Crystal, Space group, Method, Result
ScCoCuSi2, No. 119, ML-r2SCAN, reflectance (dip in reflectance) 41.9 %
BaMgP2Zn, I4/mmm, ML-r2SCAN, density 4.19 g/cm³